# Machine-learning estimates for materials that may not exist

With ML-r2SCAN, we obtain for Rb2NaAlO3 [#67] (at a temperature of 300 K) a median phonon mean free path for heat conduction of 18.7 nm. With ML-r2SCAN, we obtain for LaSc2AlS6 [R3] (at 300 K) a median phonon mean free path for heat conduction of 32.6 nm. With ML-r2SCAN, we obtain for InAsO3 [#148] (at a temperature of 300 K) a median phonon mean free path for heat conduction of 93 nm. With ML-r²SCAN+rVV10, we obtain for BaAgAuGeO4 [#5] (at a temperature of 300 K) a median phonon mean free path for heat conduction of 13.6 nm. With ML-r2SCAN, we obtain for C16H17NO3S [P-1] (at 300 K) a median phonon mean free path for heat conduction of 12.3 nm. Calculations on RbMg2InS4 [#121] (at a temperature of 300 K) with ML-r2SCAN yield a median phonon mean free path for heat conduction of 18.0 nm. With ML-r²SCAN+rVV10, we obtain for TlPrTe2 [R-3m] (at 300 K) a median phonon mean free path for heat conduction of 14.6 nm. Calculations on Ba7Cr(VO3)6 [P-1] (at 300 K) with ML-r²SCAN+U yield a median phonon mean free path for heat conduction of 34.9 nm. With ML-r²SCAN+rVV10, we obtain for NaTe [#166] (at a temperature of 300 K) a median phonon mean free path for heat conduction of 8.2 nm. With ML-r²SCAN+rVV10, we obtain for Cs2LiGaP2 [#72] (at a temperature of 300 K) a median phonon mean free path for heat conduction of 25.7 nm. With ML-r2SCAN, we obtain for Ge6O [#163] (at a temperature of 300 K) a median phonon mean free path for heat conduction of 120 nm. Calculations on LaScO3 [#167] (at a temperature of 300 K) with ML-r2SCAN yield a median phonon mean free path for heat conduction of 2.93 nm. Calculations on Mg3GeO4 [#13] (at a temperature of 300 K) with ML-r²SCAN+U yield a median phonon mean free path for heat conduction of 22.5 nm. With ML-r²SCAN+rVV10, we obtain for LaO(NO3) [#54] (at a temperature of 300 K) a median phonon mean free path for heat conduction of 4.5 nm. With ML-r²SCAN+U, we obtain for Cu2PbO3 [#71] (at a temperature of 300 K) a median phonon mean free path for heat conduction of 13.2 nm. Calculations on Sr3Lu4Ge6O21 [#150] (at a temperature of 300 K) with ML-r2SCAN yield a median phonon mean free path for heat conduction of 7.9 nm.